Estimates for ideal, clean interfaces

Crystal; Theory; Remark; Ideal work of separation [J m⁻²]
hexagonal LiO (10-12) on a delafossite CuCrO2 (11-20) substrate; ML-predicted r²SCAN+rVV10; -; 1.98
orthorhombic Co2Si (101) on an orthorhombic Ir3Si4 (100) substrate; ML-predicted r²SCAN+rVV10; -; 4.12
MgWO4 (−111)–Tl (0001) interface; ML-predicted r²SCAN+rVV10; this method failed a lab check: a work of adhesion's change between two substrates; 0.4
α-SrUO4 (01-12) on a chalcopyrite-type CuPN2 (110) substrate; ML-predicted r²SCAN+rVV10; -; 1.63
PtSi (111)–Tl (0001) interface; ML-predicted r²SCAN+rVV10; this method has passed no lab check, and failed one on pairs that react; 1.44
P-1 Nb2Se9(010) on Fm-3m NiO(100); ML-predicted r²SCAN+rVV10; -; 0.64
YF3 (010)–Na (110) interface; ML-predicted r²SCAN+rVV10; this method failed a lab check: a work of adhesion's change between two substrates; 0.42
monoclinic TaTe2 (20-1) on a D022 NbGa3 (001) substrate; ML-predicted r²SCAN+rVV10; -; 0.99